Estimates for ideal, clean interfaces

## Ag(001)/MgB2(10−11) (aluminium diboride structure)
ML-predicted r2SCAN+rVV10 results
remark: this method has passed no lab check, and failed one on pairs that react
reversible work per unit area to separate the interface into two free surfaces: 2.02 J m⁻²

## cubic Ir(111)/hexagonal Hf5Al3N(0001) junction
ML-predicted r2SCAN+rVV10 results
work per unit area to separate the interface into two free surfaces: 5.22 J m⁻²

## body-centered tetragonal In(110)/hexagonal NbSe2(0001) junction
ML-predicted r2SCAN+rVV10 results
work per unit area to separate the interface into two free surfaces: 0.81 J m⁻²

## cubic ScSe(100)/cubic ZnSe2(100) junction
ML-predicted r2SCAN+rVV10 results
remark: this method failed a lab check: work of separation
work per unit area to separate the interface into two free surfaces: 1.85 J m⁻²